Surrogate-model predictions for materials that may not exist (not first-principles results).

With ML-r²SCAN+rVV10 shifted to the HSE06 gap, we obtain for KTcF2Br8 (P-1) a direct absorption onset at α = 1 μm⁻¹ of 0.85 eV.

Calculations on Na2LiSc3Zn6S12 (P2/m) with ML-r²SCAN shifted to the HSE06 gap yield a direct absorption onset at α = 1 μm⁻¹ of 3.20 eV.

With ML-r²SCAN+rVV10 shifted to the HSE06 gap, we obtain for Cs2NiS2 (Ibam) a direct absorption onset at α = 1 μm⁻¹ of 3.02 eV.

With ML-r²SCAN+rVV10 shifted to the HSE06 gap, we obtain for BBr2Cl (Amm2) a direct absorption onset at α = 1 μm⁻¹ of 5.46 eV.

Calculations on Ti3Ni4As4 (I-42m) with ML-r²SCAN shifted to the HSE06 gap yield a direct absorption onset at α = 1 μm⁻¹ of 1.55 eV.

Calculations on CrVF7 (Imma) with ML-r²SCAN+U shifted to the HSE06 gap yield a direct absorption onset at α = 1 μm⁻¹ of 3.39 eV.

Calculations on Ba2RhTeO6 (R-3m) with ML-r²SCAN shifted to the HSE06 gap yield a direct absorption onset at α = 1 μm⁻¹ of 1.86 eV.

With ML-r²SCAN shifted to the HSE06 gap, we obtain for Ra2H3Cl (P-3m1) a direct absorption onset at α = 1 μm⁻¹ of 3.77 eV.

Calculations on K6SbH12C8ClO7 (Ima2) with ML-r²SCAN+rVV10 shifted to the HSE06 gap yield a direct absorption onset at α = 1 μm⁻¹ of 4.58 eV.

With ML-r²SCAN+U shifted to the HSE06 gap, we obtain for FeSb3O6 (P63/mmc) a direct absorption onset at α = 1 μm⁻¹ of 2.58 eV.

Calculations on C19H15FS2 (P-1) with ML-r²SCAN+rVV10 shifted to the HSE06 gap yield a direct absorption onset at α = 1 μm⁻¹ of 2.99 eV.

With ML-r²SCAN+rVV10 shifted to the HSE06 gap, we obtain for HoGaIBr7 (P21/c) a direct absorption onset at α = 1 μm⁻¹ of 3.02 eV.

With ML-r²SCAN shifted to the HSE06 gap, we obtain for LiNa(O2)3 (P-1) a direct absorption onset at α = 1 μm⁻¹ of 1.72 eV.

Calculations on V3O4F2 (P21) with ML-r²SCAN+U shifted to the HSE06 gap yield a direct absorption onset at α = 1 μm⁻¹ of 1.72 eV.

With ML-r²SCAN shifted to the HSE06 gap, we obtain for Tl3Ga5O12 (P21) a direct absorption onset at α = 1 μm⁻¹ of 2.37 eV.

Calculations on RbWOBr4 (C2/m) with ML-r²SCAN shifted to the HSE06 gap yield a direct absorption onset at α = 1 μm⁻¹ of 1.67 eV.

Calculations on LiMgAlH6 (R3) with ML-r²SCAN shifted to the HSE06 gap yield a direct absorption onset at α = 1 μm⁻¹ of 5.27 eV.

With ML-r²SCAN+rVV10 shifted to the HSE06 gap, we obtain for HgC4Te3H5Cl2 (P21/m) a direct absorption onset at α = 1 μm⁻¹ of 2.12 eV.

Calculations on ScCl3 (Fd-3m) with ML-r²SCAN shifted to the HSE06 gap yield a direct absorption onset at α = 1 μm⁻¹ of 5.20 eV.

With ML-r²SCAN+rVV10 shifted to the HSE06 gap, we obtain for CaSr2Te3 (P-3m1) a direct absorption onset at α = 1 μm⁻¹ of 3.23 eV.

Calculations on Mg3Cu2Br8 (C2/m) with ML-r²SCAN+rVV10 shifted to the HSE06 gap yield a direct absorption onset at α = 1 μm⁻¹ of 4.04 eV.

Calculations on Rb2ScPuSe4 (P2/m) with ML-r²SCAN+rVV10 shifted to the HSE06 gap yield a direct absorption onset at α = 1 μm⁻¹ of 2.24 eV.

With ML-r²SCAN shifted to the HSE06 gap, we obtain for Sr2Bi2CuZnF14 (C2/c) a direct absorption onset at α = 1 μm⁻¹ of 6.00 eV.

With ML-r²SCAN shifted to the HSE06 gap, we obtain for Mg2(O2)F5 (Cmmm) a direct absorption onset at α = 1 μm⁻¹ of 1.86 eV.

Calculations on Ba3LaLu2Ag3S9 (P-1) with ML-r²SCAN shifted to the HSE06 gap yield a direct absorption onset at α = 1 μm⁻¹ of 3.02 eV.

With ML-r²SCAN shifted to the HSE06 gap + spin-orbit coupling, we obtain for Ca2AgF6 (P-1) a direct absorption onset at α = 1 μm⁻¹ of 2.75 eV.

Calculations on DyNbO4 (I41md) with ML-r²SCAN shifted to the HSE06 gap yield a direct absorption onset at α = 1 μm⁻¹ of 4.80 eV.

With ML-r²SCAN+rVV10 shifted to the HSE06 gap, we obtain for RbK4CuO2Se (P4/mmm) a direct absorption onset at α = 1 μm⁻¹ of 3.09 eV.

With ML-r²SCAN shifted to the HSE06 gap, we obtain for AgAc4InO8 (P1) a direct absorption onset at α = 1 μm⁻¹ of 3.60 eV.

With ML-r²SCAN+rVV10 shifted to the HSE06 gap, we obtain for SrCaHgP2 (Cmc21) a direct absorption onset at α = 1 μm⁻¹ of 1.35 eV.

Calculations on CuSi3SbSeO7 (P21) with ML-r²SCAN shifted to the HSE06 gap yield a direct absorption onset at α = 1 μm⁻¹ of 3.44 eV.

With ML-r²SCAN+U shifted to the HSE06 gap, we obtain for BiFe2AlO6 (C2/c) a direct absorption onset at α = 1 μm⁻¹ of 3.65 eV.